Estimates for ideal, clean interfaces

## Bi₂Al₄O₉(010)/NaLuS₂(101̄4)
estimated r2SCAN+rVV10 results
work of separation per unit area: 0.42 J m-2

## Pd₄Se(100)/YN(100)
estimated r2SCAN+rVV10 results
remark: this method failed a lab check: work of separation
work of separation per unit area: 2.33 J m-2